Estimated by a model fitted to DFT

estimated r²SCAN+rVV10 predicts that orthorhombic NiSb$_{2}$(010) on rhombohedral PtTe(0001) has a work per unit area to separate the interface into two free surfaces of 0.62 J/m².
estimated r²SCAN+rVV10 gives Fm-3m Ni(111) on I4/mcm Nb5Si3(110) a work per unit area to separate the interface into two free surfaces of 4.15 J/m².
estimated r²SCAN+rVV10 gives orthorhombic Pd$_{3}$Te$_{2}$(010) on monoclinic NdB$_{3}$O$_{6}$(10$\bar{1}$) (remark: this method failed a lab check: work of separation) a work per unit area to separate the interface into two free surfaces of 0.56 J/m².
estimated r²SCAN+rVV10 predicts that cubic HoS(100) on cubic PdCu$_{3}$(100) has a work per unit area to separate the interface into two free surfaces of 2.04 J/m².